Surrogate-model predictions for real and hypothetical materials (not calculations)

ML-r2SCAN+rVV10 gives amorphous Fe82La18 oxide (remark: a learned potential made the glass) a density of 5.5 g/cm³.

an ML model of a dielectric-dependent hybrid + SOC predicts that a β-Al₀.₇₅In₀.₅Ga₀.₇₅O₃/β-AlGaO₃ heterostructure grown on β-Al₀.₅Ga₁.₅O₃(001) (remark: this method failed a lab check) has a barrier height for electrons going from β-Al₀.₇₅In₀.₅Ga₀.₇₅O₃ to β-AlGaO₃ of 0.9 eV.

ML-r2SCAN+rVV10 predicts that orthorhombic OsTl₂COBr₅(0 1 1) surface (Pnma, orthorhombic) (from the bulk band edges) has an E_vac − E_VBM of 6.3 eV.

ML-HSE06 + SOC predicts that an Al₀.₀₆₂₅Ga₀.₉₃₇₅As₀.₄₃₇₅Sb₀.₅₆₂₅/MgSe₁₋ₓTeₓ (x = 0.0625) heterostructure grown on Hg₀.₆₈₇₅Zn₀.₃₁₂₅Se(001) (remark: this method failed a lab check) has a barrier height for holes going from Al₀.₀₆₂₅Ga₀.₉₃₇₅As₀.₄₃₇₅Sb₀.₅₆₂₅ to MgSe₀.₉₃₇₅Te₀.₀₆₂₅ of 2.0 eV.

ML-r2SCAN predicts that orthorhombic SbO₃H (Fdd2, orthorhombic) has an E_form of -1.3 eV atom⁻¹.

ML-r2SCAN predicts that a-Zr₁₇.₂Ti₁₀.₇La₆.₅O₆₅.₆ (remark: a learned potential made the glass) has a low-frequency dielectric constant of 25.

ML-r2SCAN gives triclinic C₂₀H₁₇NO(1 0 2̄) surface (P1̄, triclinic) an E_vac − E_VBM of 5.1 eV.

ML-r2SCAN+rVV10 with HSE06 band edges predicts that Sb on Se's site in GaSe2 (P1) (in the growth that favours it most) (remark: further charges may be stable) has a defect formation energy E^f for a mid-gap Fermi level of 1.1 eV.

ML-r2SCAN+rVV10 predicts that tetragonal C₂₄H₂₄BN (I4̄2m, tetragonal) has an average electron effective mass of 5 m₀.

ML-r2SCAN predicts that tetragonal Al₄GaPd₃Sr₂ (P4₂nm, tetragonal) has a plasma frequency of 4.8 eV.

ML-r2SCAN+rVV10 with HSE06 band edges predicts that Pm-3n Nb3Te(100) on Fm-3m MnS(100) (remark: this method failed a lab check) has a Schottky barrier height for electrons of 1.4 eV.

ML-r2SCAN+rVV10 with HSE06 band edges gives I41/amd MoB(001) on I-42d CdGeAs2(101) (remark: this method failed a lab check) a Schottky barrier height for electrons of 0.1 eV.

ML-r2SCAN predicts that a-Si₂₃.₄Sr₁₄.₉O₆₁.₇ (remark: a learned potential made the glass) has a predicted band gap E_g including band-tail states of 4.3 eV.

ML-r2SCAN predicts that orthorhombic V₂SnBr₆ (P222₁, orthorhombic) has an E_form of -1.1 eV atom⁻¹.

ML-r2SCAN+rVV10 gives amorphous Sn51Ta49 oxide (remark: a learned potential made the glass) an E-modulus of 109 GPa.

ML-r2SCAN gives hexagonal SnCo₄Sb₂(101̄0) surface (P6₃/mmc, hexagonal) an electron work function of 4.6 eV.